Approximate values from a learned model for possibly hypothetical materials.

ML-DFT-HSE06 run on C11H16NO5P (P21) finished: predicted E_g = 5.20 eV
ML-DFT-r2SCAN run on Ba2Zn2GeSi (P-6m2) finished: predicted E_g = 0.00 eV